Surrogate-model predictions

At the ML-estimated r²SCAN+rVV10 level, Fm-3m Pd(110) on Fm-3m LaSb(100) shows a work of separation (WoS) of 2.7 J/m^2.
According to ML-estimated r²SCAN+rVV10, silica(110) (I-42d) with a cubic iridium(111) overlayer (remark: this method failed a lab check: work of separation) has a work of separation (WoS) of 1.8 J/m^2.